Estimates, from a fitted model

# ML-estimated CTE [10⁻⁶/K]; ML-estimated thermal conductivity k [W m⁻¹ K⁻¹]; ML-estimated shear modulus [GPa]
Mn2SO6 | 11 3.68 34.0
Hg3N2 | 19 3.06 19.0
Gd0.051Ti5.045Si2.712Al0.192 | 10 9.0 90
ZrMnVNbF13 | 9 1.50 21.4
Sr2MoO5 | 13 1.86 38.7
Ni0.13Zn0.87O | 6.0 11.1 45.4
Ba3Fe2Ru3O12 | 9 2.42 40.0
Ba7In13 | 19 3.62 21.5
HfMgNbC | 7.3 27.1 86
GdF5 | 21 1.96 15.6
BaAl2SiS6 | 11 1.08 22.5
Ir0.7Rh0.3 | 7.1 141 201
Rb2Sn3IClO6 | 18 1.47 18.9
Pb0.49Cd0.51Te | 15 0.56 15.1
Ge3B2Se6 | 15 1.96 14.3
KLu(WS4)2 | 17 1.68 11.3
CoGePbO4 | 9 1.84 31.4
BaSb5AlIn3Ag | 13 0.84 21.3
HoGa2N2 | 9 8.6 90
Cu2TaClO4 | 9 3.23 31.3
Cu3PdC2 | 12 20.0 48.4
Li5Si3 | 22 8.3 30.6
LaTa3N9 | 7.4 6.0 134
Hf2BSe | 8 21.9 90
Mn2WO6 | 7.3 4.85 78
Pb0.94Sn0.06 | 28 18.0 10.9
Ca3Fe2(SiS4)3 | 11 1.63 23.3
CaC4Cl2O4 | 16 2.33 8.0
Yb2Gd3Pb | 15 1.29 22.5
Na0.98Fe0.3Co0.7O2 | 11 5.9 74
HfPdBr1.3Cl5.2 | 26 1.43 7.7
Sr4YB3O10 | 10 1.60 40.4